Values estimated by a neural network for real and hypothetical materials:

Calculations on amorphous 87SnO$_{2}$-6.2Ga$_{2}$O$_{3}$-6.8Al$_{2}$O$_{3}$ (mol%) with ML-r2SCAN meta-GGA (remark: a learned potential made the glass) yield a static k value of 13.8.
Calculations on Cl on S's site in SrB2S4 [P21/c] with ML-r²SCAN with HSE06 band edges (remark: further charges may be stable) yield a (0/−) thermodynamic transition level above the valence band edge of 2.81 eV.
Calculations on amorphous 72.3SiO$_{2}$-13Ta$_{2}$O$_{5}$-14.7SrO (mol%) with ML-r2SCAN meta-GGA (remark: a learned potential made the glass) yield a predicted E$_{g}$ including tail states of 3.98 eV.
With ML-r²SCAN+rVV10, we obtain for KTl2PaS4 [P21] an effective mass of holes of 0.96 m0.
Calculations on amorphous Al$_{2}$O$_{3}$ covered by crystalline HfAlC$_{2}$ with ML-r2SCAN meta-GGA (remark: a learned potential made the glass; this method failed a lab check) yield an effective work function of 3.64 eV.
With ML-r²SCAN+rVV10 with HSE06 band edges, we obtain for a Se-for-S substitution (SeS) in monoclinic AsS$_{2}$ [P2$_{1}$, #4] (at the allowed chemical potentials that minimize its formation energy) (remark: further charges may be stable) an E$_{form}$ (E$_{F}$ at midgap) of 0.00 eV.
Calculations on PdBi$_{2}$ on Ge(100) with ML-r2SCAN meta-GGA yield an areal energy density of the interface of 0.64 J m⁻².
Calculations on a ZrB$_{12}$(110) [Fm$\bar{3}$m]/GeO$_{2}$(10$\bar{1}$0) [P3$_{1}$21] stack with ML-r²SCAN+rVV10 (remark: this method failed a lab check) yield a work per unit area to separate the interface into two free surfaces of 3.30 J m⁻².
Calculations on Ga on InAlP$_{2}$(110) with ML-r2SCAN meta-GGA yield an areal energy density of the interface of 0.48 J m⁻².
Calculations on B and Tb on each other's sites in TbRu3B2 [P6/mmm] (charge: 0) with ML-r2SCAN meta-GGA yield a formation energy of a pair of neighbouring anti-site defects of 5.56 eV.
With ML-r2SCAN meta-GGA, we obtain for triclinic W$_{4}$Pd$_{3}$IrInN$_{3}$ [P1, #1] a predicted band gap of 0.00 eV.
With ML-r²SCAN+rVV10, we obtain for a La$_{2}$Si$_{2}$O$_{7}$(011) [P2$_{1}$/c]/Ta$_{2}$O$_{5}$(110) [C2/c] stack (remark: this method failed a lab check) a work per unit area to separate the interface into two free surfaces of 1.62 J m⁻².
With ML-r²SCAN+D4, we obtain for trigonal NbAsC$_{2}$N$_{2}$ [P$\bar{3}$m1, #164] an enthalpy of formation of -0.05 eV/atom.
Calculations on amorphous As92Ta8 oxide with ML-HSE06 hybrid DFT (remark: a learned potential made the glass) yield a predicted E$_{g}$ including tail states of 4.37 eV.
With ML-r2SCAN meta-GGA, we obtain for cubic Sn$_{19}$C$_{4}$ [I$\bar{4}$3m, #217] an elastic shear modulus of 27.6 GPa.
Calculations on BaSeF [Cmce] with ML-r2SCAN meta-GGA yield an incompressibility of 47.3 GPa.